Formula; Space group; Theory; Best-axis ρλ [×10⁻¹⁶ Ω m²]
Al3Pt2In2; C2/m; ML-DFT (r2SCAN); 12.3
Ta2Mo3; R-3m; ML-DFT (r2SCAN); 9.3
ZrTi2C; Cmc21; ML-DFT (r2SCAN); 11.5
LaMg2InAl; I4mm; ML-DFT (r2SCAN); 22.4
Ag15Si4Ir; P4/mmm; ML-DFT (r2SCAN); 11.2
Sc2HfZrO; P4/mmm; ML-DFT (r2SCAN); 13.8
Mo2MgIr3Ge4; P-4m2; ML-DFT (r2SCAN); 17.8
VSi2In; P4/mmm; ML-DFT (r2SCAN); 13.5
TmMgSn; I4/mmm; ML-DFT (r2SCAN); 23.6
TiAg2; P6/mmm; ML-DFT (r2SCAN); 8.7
Ba2Pd3; Cmce; ML-DFT (r2SCAN); 41.7
TaTiBaPt; Pmmm; ML-DFT (r2SCAN); 12.7